## In0.75Al0.25As/In0.3125Al0.6875As0.5Sb0.5 on GaSb(001)
ML-HSE06 + spin-orbit coupling results
remark: this method failed a lab check
conduction band offset of In0.3125Al0.6875As0.5Sb0.5 with respect to In0.75Al0.25As: 0.80 eV

## AlxGa1−xP (x = 0.1875)/Al0.375Ga0.625P0.6875Sb0.3125 heterostructure on a (110) GaAs substrate
ML-HSE06 + spin-orbit coupling results
remark: this method failed a lab check
conduction band offset of Al0.375Ga0.625P0.6875Sb0.3125 with respect to Al0.1875Ga0.8125P: 0.09 eV

## GaAs0.875P0.125/In0.1875Al0.75Ga0.0625P on GaAs(001)
ML-HSE06 + spin-orbit coupling results
remark: this method failed a lab check
conduction band offset of In0.1875Al0.75Ga0.0625P with respect to GaAs0.875P0.125: -0.18 eV

## InxGa1−xAs (x = 0.3125)/InAs heterostructure on a (110) GaAs substrate
ML-HSE06 + spin-orbit coupling results
remark: this method failed a lab check
conduction band offset of InAs with respect to In0.3125Ga0.6875As: -0.32 eV

## In0.875Ga0.125As0.375P0.625/MgS1−xSex (x = 0.6875) heterostructure on a (001) In0.625Al0.375As substrate
ML-HSE06 + spin-orbit coupling results
remark: this method failed a lab check
conduction band offset of MgS0.3125Se0.6875 with respect to In0.875Ga0.125As0.375P0.625: 0.99 eV

## ZnxCd1−xSe (x = 0.6875)/Hg0.6875Zn0.3125S0.75Se0.25 heterostructure on a (110) GaSb substrate
ML-HSE06 + spin-orbit coupling results
remark: this method failed a lab check
conduction band offset of Hg0.6875Zn0.3125S0.75Se0.25 with respect to Zn0.6875Cd0.3125Se: -0.83 eV

## GaSb/In0.5625Ga0.4375As0.75Sb0.25 heterostructure on a (001) GaAs0.125Sb0.875 substrate
ML-HSE06 + spin-orbit coupling results
remark: this method failed a lab check
conduction band offset of In0.5625Ga0.4375As0.75Sb0.25 with respect to GaSb: -0.76 eV

## AlxGa1−xAs (x = 0.9375)/Si0.6875Ge0.1875Sn0.125 heterostructure on a (110) Ge substrate
ML-HSE06 + spin-orbit coupling results
remark: this method failed a lab check
conduction band offset of Si0.6875Ge0.1875Sn0.125 with respect to Al0.9375Ga0.0625As: -0.27 eV